Neural-network predictions for possibly hypothetical materials

When the sodium mercury aluminum telluride NaHg2AlTe4 in Pmn2_1 is calculated with ML-HSE06, the estimated band gap is 1.41 eV.
We ran ML-r2SCAN on Ge in Co at 400 K and found that its free energy of segregation to grain boundaries is -0.34 eV.
When a hydrogen interstitial in sodium tetrathioarsenate in Pmn2_1 is calculated with an ML model of the study of a defect (r²SCAN, against HSE06's band edges) (remark: further charges may be stable), the defect's formation energy in mid-gap, under the growth that favours it is 1.38 eV.
When Bi and Ga on each other's sites in YGaBi2 in P6/mmm (charge: 0) is calculated with ML-r²SCAN+rVV10, the energy to exchange two nearby atoms is 1.11 eV.
When RuTe7Mo4O28 in P1 is calculated with ML-r²SCAN+rVV10, the bulk modulus is 41.4 GPa.
When CsICl2(11-20) on a TlBr(110) substrate is calculated with ML-r²SCAN+rVV10 with HSE06 band edges, the valence offset (film less substrate) is -0.87 eV.
We ran an ML model of a dielectric-dependent hybrid+SOC on BaTiO3/YSc0.5Lu0.5O3 on KTaO3(001) (remark: this method failed a lab check) and found that its hole barrier from the first layer into the second is -0.01 eV.
When WSi2O7 in P4bm (at 300 K) is calculated with ML-r2SCAN, the isotopically pure lattice thermal conductivity is 2.90 W/(m K).